Machine-learning estimates, not calculations

Formula, Symmetry, Case, Theory, Remark, Result
polar orthorhombic hafnium oxide, Pca2₁, Lu-Ca pair (LuHf–CaHf), estimated HSE06, shallow levels aren't counted, transition level above valence band (-1/-3) 1.45 eV
corundum (alumina), -, Mn-Ge pair (Mnᵢ–Ge_Al), estimated HSE06, shallow levels aren't counted, transition level above valence band (+4/+3) 1.17 eV
4H-SiC, P63mc, Ru on Si's site next to Sn on C's site, ML-predicted HSE06, shallow levels aren't counted, transition level above valence band (+1/0) 1.69 eV
gallium nitride, -, Cl-Al pair (ClN–AlGa), ML-estimated HSE06, shallow levels aren't counted, transition level above valence band (+2/0) 2.97 eV
alpha-quartz silica, P3₂21, Li-Ga pair (LiSi–GaSi), ML-predicted HSE06, shallow levels aren't counted, transition level above valence band (-1/-2) 3.36 eV